Estimates from a network trained on simulations for real and hypothetical materials:

## glassy MgO-SrO-Ga₂O₃ (molar ratio 57.5:32:10.5)
ML-r2SCAN+rVV10 results
remark: a learned potential made the glass
ρ: 3.95 g/cm³

## amorphous Hf88Lu7La5 oxynitride with 50% N
ML-r2SCAN+rVV10 results
remark: a learned potential made the glass
ρ: 9.85 g/cm³

## glassy Al₂O₃-ZrO₂-GeO₂ (molar ratio 46:30.7:23.4)
ML-r2SCAN+rVV10 results
remark: a learned potential made the glass
ρ: 4.00 g/cm³

## glassy Se₄₄S₃₇Sb₁₉
ML-r2SCAN+rVV10 results
remark: a learned potential made the glass
ρ: 3.99 g/cm³